These calculated values have been blurred a little, so none is exact

formula; system; method; E_b for N_O⁻¹ + Va_O⁻¹ → (N_O–Va_O)⁻² (positive means attraction) [eV]
m-hafnium oxide; Va_O–N_O; approximate hybrid DFT (HSE06); -0.11